Li$_{2}$Ge$_{2}$B$_{5}$SbO$_{14}$ [Fmmm] | ML-r2SCAN meta-GGA | effective mass of electrons: 2.04 m0
ZrSc$_{3}$Ag$_{3}$Te$_{8}$ [R-3m], aluminum substituting for silver (Al$_\text{Ag}$), growth conditions most conducive to defect formation | ML-r2SCAN with HSE06 band edges (remark: further charges may be stable) | defect formation energy at mid-gap: 1.17 eV
amorphous Al89Ti6Ta5 oxide | ML-r2SCAN+rVV10 (remark: a learned potential made the glass) | density ρ: 3.62 g/cm³
SnO$_{2}$(100)/Rh(111) interface | ML-r2SCAN+rVV10 (remark: this method failed a lab check) | work of separation (WoS): 1.75 J/m2